Estimated by a model fitted to DFT

Compound	Method	Remark	Work of separation [J/m²]
R-3c Fe2O3(01-12) on Pbcm TlF(100)	ML-r2SCAN+rVV10	-	0.48
cubic niobium-tin(100)/cubic gallium nitride (110) junction	ML-r2SCAN+rVV10	this method failed a lab check: work of separation	2.62
tetragonal dicobalt boride (101)/cubic cobalt aluminide (110) junction	ML-r2SCAN+rVV10	-	4.37
P212121 BeO2H2(101) on P63/mmc MoTe2(0001)	ML-r2SCAN+rVV10	-	0.21
hexagonal osmium(10-10)/hexagonal zirconium(10-10) junction	ML-r2SCAN+rVV10	-	5.69
cubic niobium-tin(110)/rhombohedral RbNdO2(10-14) junction	ML-r2SCAN+rVV10	this method failed a lab check: work of separation	1.36
trigonal titanium diselenide (0001)/tetragonal scandium vanadate (100) junction	ML-r2SCAN+rVV10	this method failed a lab check: work of separation	0.32
rhombohedral Zr3O(10-11)/cubic silicon(100) junction	ML-r2SCAN+rVV10	this method failed a lab check: work of separation	3.51